Machine-learning estimates, not calculations

- iron(100) on lanthanum nitride (100): estimated r2SCAN+rVV10 (remark: this method failed a lab check: work of separation) work of separation 1.5 J/m^2
- osmium(0001) on yttrium tetraboride (100): estimated r2SCAN+rVV10 work of separation 3.2 J/m^2